compound  functional  remark  electron barrier from the first layer into the second [eV]
In0.125Al0.6875Ga0.1875N/Al0.3125Ga0.6875N interface, (0001) orientation, at the in-plane lattice constant of GaN  ML-HSE06+SOC  this method failed a lab check  -0.04
Cd0.4375Mg0.5625Se/In0.25Ga0.75As0.1875Sb0.8125 on AlP0.0625Sb0.9375(001)  ML-HSE06+SOC  this method failed a lab check  -0.19
Ge/Si0.3125Ge0.6875 interface, (001) orientation, at the in-plane lattice constant of Si0.1875Ge0.8125  ML-HSE06+SOC  this method failed a lab check  -0.11
In0.875Al0.125As/CdS0.125Se0.875 interface, (001) orientation, at the in-plane lattice constant of InP  ML-HSE06+SOC  this method failed a lab check  -0.05
In0.125Al0.875N/In0.125Al0.3125Ga0.5625N on GaN(0001)  ML-HSE06+SOC  this method failed a lab check  -0.67
GaAs0.125P0.875/Zn0.6875Cd0.3125Se0.75Te0.25 interface, (001) orientation, at the in-plane lattice constant of GaSb  ML-HSE06+SOC  this method failed a lab check  0.28
Al0.1875Ga0.8125As/Zn0.125Cd0.4375Mg0.4375S interface, (001) orientation, at the in-plane lattice constant of GaAs  ML-HSE06+SOC  this method failed a lab check  -0.26
In0.5Al0.1875Ga0.3125As/In0.5Ga0.5As interface, (001) orientation, at the in-plane lattice constant of InAs  ML-HSE06+SOC  this method failed a lab check  -0.17